| Compound | Space group | Case | Method | Remark | (0/+) thermodynamic transition level above the valence band edge [eV] |
|---|---|---|---|---|---|
| Ca<sub>14</sub>Sc<sub>3</sub>Sb<sub>3</sub>Au<sub>4</sub>O<sub>36</sub> | P2<sub>1</sub>/m | substitutional Se impurity at the Sb site | ML-DD-RSH-CAM | further charges may be stable | 2.70 |
| barium lanthanum zinc oxide (BaLa<sub>2</sub>ZnO<sub>5</sub>) | I4/mcm | substitutional Sb impurity at the O site | ML-r2SCAN with HSE06 band edges | further charges may be stable | 2.23 |
| tungsten molybdenum sulfide (WMoS<sub>4</sub>) | Cmm2 | interstitial H atom | ML-r2SCAN+rVV10 with HSE06 band edges | further charges may be stable | 0.95 |
| barium arsenide (BaAs<sub>2</sub>) | Pc | substitutional Te impurity at the As site | ML-HSE | further charges may be stable | 0.66 |
| kesterite-type Cu<sub>2</sub>HgSnSe<sub>4</sub> | - | Sn antisite on the Hg site | ML-r2SCAN with HSE06 band edges | further charges may be stable | 0.36 |
| Y3Al5O12 | Ia-3d | Mg on Y's site | ML-HSE | further charges may be stable | 0.50 |
| BaGa(BO<sub>3</sub>)F<sub>2</sub> | P6<sub>3</sub>/m | substitutional S impurity at the F site | ML-HSE | further charges may be stable | 2.42 |
| zirconium tin oxide (ZrSn<sub>3</sub>O<sub>8</sub>) | Pmmm | substitutional Te impurity at the O site | ML-HSE | further charges may be stable | 1.99 |
| Ca3GeTe4 | Pmn21 | interstitial H | ML-HSE | further charges may be stable | 0.87 |
| Ba<sub>2</sub>SnTe<sub>2</sub>S<sub>2</sub> | P2<sub>1</sub>/m | Sn monovacancy | ML-HSE | further charges may be stable | 0.68 |
| Na<sub>3</sub>LiP<sub>2</sub>O<sub>7</sub> | C222<sub>1</sub> | O monovacancy | ML-DD-RSH-CAM | further charges may be stable | 4.80 |
| TbBi<sub>2</sub>O<sub>4</sub>Br | P4/mmm | substitutional Cl impurity at the O site | ML-HSE | further charges may be stable; 4f levels left out | 2.35 |
| francium scandium selenide (FrSc<sub>5</sub>Se<sub>8</sub>) | C2/m | interstitial Sc | ML-HSE | further charges may be stable | 1.77 |
| MgMoTeO<sub>6</sub> | P2<sub>1</sub>2<sub>1</sub>2 | substitutional N impurity at the O site | ML-HSE | further charges may be stable | 1.25 |
| calcium oxide (CaO) | Fm-3m | O monovacancy | ML-DD-RSH-CAM | further charges may be stable | 4.93 |
| Mg<sub>2</sub>Sn<sub>2</sub>As<sub>3</sub>P | C2 | P monovacancy | ML-r2SCAN with HSE06 band edges | further charges may be stable | 0.61 |
| TiGeTe<sub>6</sub> | C2/m | interstitial Ge | ML-HSE | further charges may be stable | 0.52 |
| Ba2ScNbO6 | Fm-3m | N on O's site | ML-DD-RSH-CAM | further charges may be stable | 2.24 |
| Hf<sub>3</sub>GeO<sub>8</sub> | I-42m | substitutional vanadium impurity at the Hf site | ML-HSE | further charges may be stable | 2.00 |
| scandium tantalum oxide (ScTaO<sub>4</sub>) | P2/c | substitutional W impurity at the Ta site | ML-r2SCAN with HSE06 band edges | further charges may be stable | 4.07 |
| silver indium telluride (AgInTe<sub>2</sub>) | Pna2<sub>1</sub> | interstitial H atom | ML-r2SCAN with HSE06 band edges | further charges may be stable | 0.81 |
| barium magnesium oxide (BaMg<sub>2</sub>O<sub>3</sub>) | Immm | substitutional N impurity at the O site | ML-HSE | further charges may be stable | 0.86 |
| Ca<sub>3</sub>N<sub>2</sub>P<sub>4</sub> | P2<sub>1</sub>/c | substitutional Se impurity at the P site | ML-DD-RSH-CAM | further charges may be stable | 1.38 |
| ZrSiO<sub>4</sub> | I4<sub>1</sub>/amd | substitutional N impurity at the O site | ML-r2SCAN with HSE06 band edges | further charges may be stable | 1.30 |
| C<sub>6</sub>H<sub>5</sub>IO | P2<sub>1</sub>2<sub>1</sub>2<sub>1</sub> | interstitial H | ML-HSE | further charges may be stable | 1.76 |
| aluminum tin selenide (Al<sub>4</sub>SnSe<sub>7</sub>) | Pc | substitutional F impurity at the Sn site | ML-r2SCAN+rVV10 with HSE06 band edges | further charges may be stable | 0.70 |
| barium copper oxide (BaCu<sub>2</sub>O<sub>2</sub>) | I4<sub>1</sub>/amd | substitutional Fe impurity at the Cu site | ML-HSE | further charges may be stable | 1.46 |
| magnesium cadmium telluride (MgCdTe<sub>2</sub>) | I-42d | Te antisite on the Cd site | ML-r2SCAN+rVV10 with HSE06 band edges | further charges may be stable | 0.67 |
| CuGaSe2 | I-42d | Cd on Cu's site | ML-r2SCAN with HSE06 band edges | further charges may be stable | 1.35 |
| potassium telluride (K<sub>2</sub>Te) | Fm-3m | Te monovacancy | ML-r2SCAN with HSE06 band edges | further charges may be stable | 2.19 |
| lanthanum nickel gallium sulfide (La<sub>3</sub>NiGaS<sub>7</sub>) | P6<sub>3</sub> | Ga antisite on the La site | ML-r2SCAN with HSE06 band edges | further charges may be stable | 0.49 |
| calcium zinc oxide (CaZnO<sub>2</sub>) | R-3m | interstitial Ca | ML-r2SCAN with HSE06 band edges | further charges may be stable | 4.06 |